According to ML-r2SCAN, largely disordered Ga3Sr on amorphous Al2O3 with 4.5 O/nm² between them (remark: a learned potential made the glass; this method failed a lab check) has a Φm,eff of 3.7 eV.
According to ML-r2SCAN, melt-quenched amorphous Mg–Y–Si–O (19.5 at.% Mg, 14.8 at.% Y, 8 at.% Si and 57.7 at.% O) (remark: a learned potential made the glass) has an energy of formation (E_form) of -3.2 eV/atom.